Within ML-r²SCAN+rVV10, amorphous TiO2/Al2O3-doped SiO2 (6.3 mol% TiO2 and 4.7 mol% Al2O3) (remark: a learned potential made the glass) is found to have an E_form of -3.0 eV per atom.

Within ML-r²SCAN+rVV10, amorphous Si65Ba29B6 oxide (remark: a learned potential made the glass) is found to have an E_form of -3.1 eV per atom.

amorphous Zr0.6Al0.22B0.18O1.42N0.25 was studied in ML-r²SCAN+rVV10 (remark: a learned potential made the glass), where its E_form equals -3.1 eV per atom.

Within ML-r²SCAN+rVV10, amorphous In17Ge30Se53 (remark: a learned potential made the glass) is found to have an E_form of -0.3 eV per atom.

amorphous Ga52Ge27Sn21 was studied in ML-r²SCAN+rVV10 (remark: a learned potential made the glass), where its E_form equals 0.2 eV per atom.

amorphous P54Zr46 was studied in ML-r²SCAN (remark: a learned potential made the glass), where its E_form equals -1.1 eV per atom.

amorphous As44Se34Te22 was studied in ML-r²SCAN+rVV10 (remark: a learned potential made the glass), where its E_form equals 0.0 eV per atom.

amorphous Zr42Ti40Hf18 oxide was studied in ML-r²SCAN+rVV10 (remark: a learned potential made the glass), where its E_form equals -3.5 eV per atom.